Predictions of a model fitted to DFT (not simulated directly):

Compound; Space group; Method; Remark; Result
interface of β-Al1.25In0.5Ga0.25O3 with β-(Al0.375Ga0.625)2O3 on β-Al0.5Ga1.5O3(010); -; an ML model of a dielectric-dependent hybrid+SOC; this method failed a lab check; electron barrier from the first layer into the second 0.45 eV
interface of AlGaAs (Al fraction 0.6875) with CdMgS (Cd fraction 0.6875) on Zn0.625Cd0.375Se(001); -; ML-HSE06+SOC; this method failed a lab check; electron barrier from the first layer into the second -0.62 eV
Ga2 Lu1 Ru2; I4/mmm, tetragonal; ML-r2SCAN, quasi-harmonic to first order; -; mean linear thermal expansion at 300 K by r2SCAN 8.8 10⁻⁶/K
amorphous Ge17Hf4Se79; -; ML-r2SCAN+rVV10; a learned potential made the glass; density 4.34 g/cm³